Machine-learning estimates, not calculations

Crystal, Theory, Remark, Work of separation [J/m^2]
Nb4AlC3 (0001)/CuInS2 (101) junction, ML-predicted r²SCAN+rVV10, this method failed a lab check: work of separation, 3.02
V (110)/AgScSe2 (10-12) junction, ML-predicted r²SCAN+rVV10, this method failed a lab check: work of separation, 2.48
TiC (100)/NdGa2 (0001) junction, ML-predicted r²SCAN+rVV10, -, 2.31
Zn (0001)–N-terminated Ti3AlN (111) interface, ML-predicted r²SCAN+rVV10, "this method has passed no lab check, and failed one on pairs that react", 1.69
RuAl (100)/MgSiAs2 (001) junction, ML-predicted r²SCAN+rVV10, this method failed a lab check: work of separation, 4.35
Fm-3m Ir(111) on I4/mmm TiH2(101), ML-predicted r²SCAN+rVV10, -, 3.75
Ca (111)–Sr-terminated SrZrO3 (010) interface, ML-predicted r²SCAN+rVV10, this method failed a lab check: a work of adhesion's change between two substrates, 0.83
Rh (100)/Sr2Nb5O9 (001) junction, ML-predicted r²SCAN+rVV10, -, 2.35